formula, symmetry, system, functional, remark, result
orthorhombic NaGePaS₄, Imma, -, ML-r2SCAN+rVV10, -, hole mass 1.15 m_e
amorphous Hf51Sn44S5 oxide, -, -, ML-r2SCAN+rVV10, a learned potential made the glass, density 7.76 g/cm³
orthorhombic PtMnB(113) slab, Fmmm, -, an ML model of the study of adsorption in HSE06+D4 (starting from r2SCAN's structures), -, adsorption energy of H by HSE06+D4 -0.68 eV
tetragonal NiMn, P4/mmm, "neutral vacant manganese site, at the Mn-rich extreme", ML-DFT-r2SCAN, -, formation energy 2.20 eV